Machine-learning estimates, not calculations

bulk 2H-WSe2, B in place of one W atom next to Sr at a W site; ML-HSE06; charge-conserving binding energy for B_W(0) + Sr_W(+1) → B_W–Sr_W(+1) 1.7 eV
germanium, Te_Ge substitution beside a silicon atom occupying a germanium site; ML-estimated HSE06; Fermi-level-dependent binding energy at the valence band's top -0.08 eV
monoclinic ZrO2, P-on-Zr substitution immediately neighbouring substitutional Li on the Zr site; estimated HSE06 (remark: shallow levels aren't counted); -2/-4 thermodynamic level below the CBM 0.55 eV
bulk 2H-MoS2, single Cl atom replacing S and the Ni_i defect on neighbouring sites; ML-estimated HSE06; binding energy of the +1 complex 0.05 eV
ZnS, interstitially diffusing Re with charge +1, zinc-blende; ML-estimated r2SCAN; long-range migration barrier 1.27 eV
zinc-blende SiGe, substitutional Re on the Ge site in the first coordination shell of the V_Si defect, an ordered alloy; ML-predicted HSE06; binding energy (positive if they attract) (Fermi level at the valence band's top) 1.7 eV
bixbyite In2O3 in Ia-3, nearest-neighbor pair of sulfur substituting for oxygen and germanium on the indium site; ML-predicted HSE06 (remark: shallow levels aren't counted); ε(+7/+5) − E_V 0.41 eV
rhombohedral LiTaO3, vacancy-mediated Se_O (V_O partner) carrying total charge +2; estimated r2SCAN; diffusion barrier 2.35 eV
wurtzite GaN in P63mc, Re on the Ga sublattice with the Be_i defect as its nearest neighbour; estimated HSE06; defect-pair binding energy for Re_Ga(+1) + Be_i(+2) → Re_Ga–Be_i(+3) -0.73 eV
InGaAs2, Pt in interstitial configuration [0], ordered zinc-blende; surrogate HSE06; energy barrier for diffusion (excluding formation) 0.52 eV
Si in Fd-3m, Bi(Si) diffusing via V(Si) carrying total charge 0, diamond-cubic; surrogate r2SCAN; rate-limiting migration barrier 1.99 eV
ZnTe, Sn_Zn–V_Zn pair in charge state 0, zinc-blende; ML-predicted r2SCAN; migration barrier 1.51 eV
CdTe, interstitial W atom in charge state 0, zinc-blende; ML-estimated HSE06; migration barrier 1.01 eV
polar orthorhombic HfO2, substitutional sulfur on the oxygen sublattice paired with a hydrogen atom at an interstitial site; ML-HSE06 (remark: shallow levels aren't counted); +7/+5 ionization level above the VBM 0.78 eV
zinc-blende GaAs, first-neighbour pair formed by S on the As sublattice and the Cl interstitial; surrogate HSE06; binding energy in the neutral charge state 1.39 eV
4H-SiC in P63mc, V_C-Li_i complex; ML-HSE06 (remark: shallow levels aren't counted); thermodynamic 0/-1 level above the valence band 2.14 eV
YOF, interstitially diffusing Ti in charge state +4, rhombohedral; ML-predicted r2SCAN; migration energy 1.96 eV
zinc-blende AlAs in F-43m, single Fe atom replacing Al next to the Nb-on-Al substitution; surrogate HSE06; energy lowering upon pairing, Fe_Al(0) + Nb_Al(+2) → Fe_Al–Nb_Al(+2) 0.14 eV
diamond (C), single Al atom replacing C immediately neighbouring an interstitial Fe atom; ML-estimated HSE06; pair binding energy at total charge +1 2.91 eV
beta-Ga2O3, nearest-neighbor pair of a Li_i interstitial and Si on the Ga site; ML-predicted HSE06; binding energy at E_F = mid-gap -0.36 eV
anatase TiO2 in I41/amd, Mg_Ti-Na_i complex; estimated HSE06; pair binding energy (Mg_Ti(-2) + Na_i(+1) → Mg_Ti–Na_i(-1)) 0.36 eV
α-quartz SiO2 in P3221, F_O-Li_i complex; ML-predicted HSE06 (remark: shallow levels aren't counted); transition level above valence band (+2/0) 3.75 eV
hafnon, HfSiO4, vacancy of O next to interstitial Ni; ML-HSE06; energy lowering upon pairing, v_O(0) + Ni_i(+1) → v_O–Ni_i(+1) 1.58 eV
AlN in P63mc, Se on the N site paired with a N vacancy [0], wurtzite; ML-estimated r2SCAN; long-range migration barrier 5.24 eV
zircon (ZrSiO4), substitutional germanium on the zirconium sublattice next to a Cl_i interstitial; ML-estimated HSE06 (remark: shallow levels aren't counted); ε(+2/+1) − E_V 0.55 eV
rutile GeO2, complex of one Cu atom in an interstitial position and Li substituting for Ge at nearest-neighbour separation; estimated HSE06; binding energy (positive if they attract) (Li_Ge(0) + Cu_i(+2) → Li_Ge–Cu_i(+2)) 1.95 eV
InGaZnO4 in P2/m, first-neighbour pair formed by substitutional Zn on the Ga site and substitutional Ge on the Zn site, an ordered alloy; ML-estimated HSE06; stabilization energy of the pair in Ge_Zn(+2) + Zn_Ga(-1) → Ge_Zn–Zn_Ga(+1) 0.79 eV
bixbyite Y2O3, Hf atom occupying an Y site next to Mn on the Y site; surrogate HSE06; binding energy for E_F pinned at mid-gap 0.44 eV
Cu2O in Pn-3m, O vacancy beside Be replacing a Cu atom; surrogate HSE06; binding energy for E_F pinned at the valence band's top 0.07 eV
wurtzite ZnO in P63mc, Ta on Zn's site next to interstitial Zn; estimated HSE06 (remark: shallow levels aren't counted); position of the +3/+2 level above the VBM 1.93 eV
θ-Al2O3, vacancy-mediated Si_O (V_O partner) with charge +2; ML-predicted HSE06; energy barrier for diffusion (excluding formation) 2.63 eV
GaSb in F-43m, vanadium migration by the interstitial mechanism, zinc-blende, charge +2; surrogate DFT-HSE06; migration barrier 1.27 eV